| compound | symmetry | theory | result |
|---|---|---|---|
| Al₂Sb₄Sr₃ | C2/c | ML-r2SCAN+rVV10 | longitudinal sound velocity 3.9 km s⁻¹ |
| K₂MoPbS₆Zr | Cc | ML-r2SCAN | largest shear component of the piezoelectric strain tensor 22 pC/N |
| La₆O₂₀Pd₂S₃ | C2/m | ML-r2SCAN | gap to the next-higher conduction band 1.0 eV |
| AgBrClCs | P4/nmm | ML-r2SCAN+rVV10 shifted to the HSE06 gap | static index of refraction (electronic only) 1.8 |